a-Al$_{23.5}$B$_{9.3}$Si$_{7.7}$O$_{49.4}$N$_{10.1}$ | ML-r²SCAN+rVV10 (remark: a learned potential made the glass) | Young's modulus 126 GPa
RuV/Al$_{2}$O$_{3}$ stack | ML-DFT (r2SCAN) (remark: a learned potential made the glass) | unrelaxed work of separation 2.29 J m-2
TiTaFeCoAs$_{2}$ in No. 25, neutral v$_\text{Fe}$ defect, under iron-rich conditions | ML-DFT (r2SCAN) | defect formation enthalpy ΔH$_{f}$ 1.77 eV
Li$_{2}$HfTeO$_{6}$ in No. 34 | ML-DFT (r2SCAN) | static dielectric constant ε$_{0}$ 17.2
LaPd$_{4}$Al$_{3}$ in No. 139 | ML-DFT (r2SCAN) | modulus of elasticity in shear 40.3 GPa
amorphous Se52Zr48 oxide | ML-r²SCAN+rVV10 (remark: a learned potential made the glass) | mass density 4.62 g/cm^3
amorphous antimony-tellurium-sulfur (14 at.% Sb, 50 at.% Te and 36 at.% S) | ML-r²SCAN+rVV10 (remark: a learned potential made the glass) | mass density 4.84 g/cm^3
BaLu3GaSiO9 in P21/c, temperature: 300 | ML-DFT (r2SCAN) | κ$_{L}$ (avg., isotopically pure, 300 K, r2SCAN-BTE) 1.77 W m⁻¹ K⁻¹
Cs$_{2}$TeO$_{3}$ (cesium tellurite) in No. 164 | ML-DFT (r2SCAN) | r2SCAN electronic dielectric constant 2.85
V$_{3}$Co$_{5}$Mo$_{2}$F$_{25}$ in No. 114 | ML-r²SCAN+U (remark: without LO-TO splitting) | highest optical phonon frequency at Γ 642 cm^-1
Pm-3m Ti3InN(110) on I4/mmm Bi2O2Se(103) | ML-r²SCAN+rVV10 with HSE06 band edges (remark: this method failed a lab check) | n-type Schottky barrier -0.49 eV
Ba14Sr2Te7Se8S in Cc, (131) surface, from the bulk band edges | ML-hybrid DFT (HSE06) | ionisation energy 4.77 eV
amorphous Zr oxynitride with 39% N | ML-r²SCAN+rVV10 (remark: a learned potential made the glass) | mass density 5.59 g/cm^3
Ti2N on InAlP2(001) | ML-r²SCAN with HSE06 band edges (remark: this method failed a lab check) | n-type Schottky barrier 1.07 eV
Pm-3m Ca3PN(110) on I4/mmm Ca4As2O(001) | ML-r²SCAN+rVV10 (remark: this method failed a lab check) | ideal work of separation (W$_{sep}$) 1.06 J m-2
BaAlO3 in P4/mmm, (110) surface | ML-DFT (r2SCAN) | surface energy per unit area 0.54 J m-2
La$_{2}$Cu$_{4}$AuGa$_{3}$ in No. 115 | ML-DFT (r2SCAN) | enthalpy of formation -0.45 eV atom⁻¹
Mg$_{3}$BN$_{3}$ (10$\bar{1}$0) grown on V$_{2}$B$_{3}$ (010) | ML-r²SCAN+rVV10 (remark: this method failed a lab check) | ideal work of separation (W$_{sep}$) 2.52 J m-2
Nb$_{2}$MoIn in No. 129 | ML-DFT (r2SCAN) | enthalpy of formation -0.04 eV atom⁻¹
Ca$_{5}$O$_{4}$Te in No. 65 | ML-DFT (r2SCAN) | bulk modulus K 79 GPa
In$_{2}$SbP in No. 122, Sn$_\text{In}$ defect | an ML model of the study of a defect (r²SCAN+rVV10, against HSE06's band edges) (remark: further charges may be stable) | energy of formation of the defect with the Fermi energy at the gap centre, in the growth limit that favours it 0.10 eV
BaLaCo$_{2}$O$_{6}$ in No. 123, neutral v$_\text{La}$ defect, under lanthanum-rich conditions | ML-r²SCAN+U | defect formation enthalpy ΔH$_{f}$ 12.66 eV
amorphous Nd0.5Ge0.5O1.5N0.17 on GaN | ML-r²SCAN with hybrid band edges (remark: a learned potential made the glass; this method failed a lab check; 4f levels left out) | conduction-band offset ΔE$_{c}$ (Nd$_{0.5}$Ge$_{0.5}$O$_{1.5}$N$_{0.17}$ relative to GaN) 1.34 eV
CoGaSn$_{2}$Sb$_{3}$ in No. 1 | ML-r²SCAN+rVV10 | predicted band gap E$_{g}$ 0.00 eV